formula, method, remark, Young's modulus of elasticity [GPa]
amorphous Si₁₅Se₇₇S₈, ML-r2SCAN+rVV10, a learned potential made the glass, 11
amorphous Lu32Si12Se32Te24, ML-r2SCAN+rVV10, a learned potential made the glass, 39
amorphous Fe₇₀B₂₁Ga₉, ML-r2SCAN, a learned potential made the glass; the modulus is about 15% above a fully relaxed glass's, 164
amorphous 67Al₂O₃-33Nb₂O₅ (mol%), ML-r2SCAN+rVV10, a learned potential made the glass, 127
amorphous 43.4ZrO₂-42.3HfO₂-14.3La₂O₃ (mol%), ML-r2SCAN+rVV10, a learned potential made the glass, 121
amorphous Ni₇₇B₂₃, ML-r2SCAN, a learned potential made the glass; the modulus is about 15% above a fully relaxed glass's, 136
amorphous Sn67B23Al10 oxynitride with 42% N, ML-r2SCAN+rVV10, a learned potential made the glass, 101
amorphous Si₀.₅₉Al₀.₄₁O₁.₆₆₄N₀.₀₈₈, ML-r2SCAN+rVV10, a learned potential made the glass, 94
amorphous Si26Te36Se38, ML-r2SCAN+rVV10, a learned potential made the glass, 13
amorphous Ta84Y12La4 oxide, ML-r2SCAN+rVV10, a learned potential made the glass, 92
amorphous Y₀.₃₄B₀.₃₂Si₀.₂₅Al₀.₀₉O₁.₁₂₂N₀.₃₃₅, ML-r2SCAN+rVV10, a learned potential made the glass, 99
amorphous As₄Se₈₆Te₁₀, ML-r2SCAN+rVV10, a learned potential made the glass, 13
amorphous 38.4ZnO-16.3Al₂O₃-29.1GeO₂-16.3MgO (mol%), ML-r2SCAN+rVV10, a learned potential made the glass, 102
amorphous As68H32 at 2.146 g/cm³, ML-r2SCAN+rVV10, a learned potential made the glass, 46
amorphous P₈Se₇₁Te₂₁, ML-r2SCAN+rVV10, a learned potential made the glass, 14
amorphous Mg65Ti21Fe12Ni2, ML-r2SCAN, a learned potential made the glass; the modulus is about 15% above a fully relaxed glass's, 53